Formula & Space group & Theory & Estimated VBM–CBM gap [eV] \\
\hline
NiZrAs2S2 & Imm2 & ML-HSE06 & 0.00 \\
Ca$_2$InSnN & P4/mmm & ML-HSE06 & 0.00 \\
Sc$_2$Sn$_3$S$_6$ & C2/m & ML-HSE06+D3 & 0.95 \\
Mg$_6$TeSe$_3$O$_2$ & C2/c & ML-HSE06 & 2.51 \\
HfGe$_3$ & Pmma & ML-HSE06 & 0.00 \\
C$_{14}$H$_{14}$N$_2$O$_2$S$_2$ & P$\bar{1}$ & ML-HSE06 & 3.67 \\
Zn$_{20}$SiAs$_{12}$ & Im$\bar{3}$ & ML-HSE06 & 0.48 \\
SiTiTe$_4$ & C2/m & ML-HSE06 & 0.00 \\
C$_{13}$H$_{15}$IO$_4$ & P1 & ML-HSE06 & 4.46 \\
Y3InS6 & P21212 & ML-HSE06 & 2.07 \\
K$_4$Zn$_2$Sn$_{12}$Ge$_9$ & P4$_2$/mmc & ML-HSE06 & 0.60 \\
Ag2Cu2ZnCdSi2Te8 & P1 & ML-HSE06 & 1.41 \\
SrEuCa$_4$O$_8$ & I$\bar{4}$m2 & ML-HSE06 & 0.06 \\
HfMnSe$_3$ & Pnma & ML-HSE06 & 1.31 \\
BaSrBiTaO6 & P-1 & ML-HSE06 & 3.52 \\
CsBiCdBr$_6$ & Pc & ML-HSE06 & 3.85 \\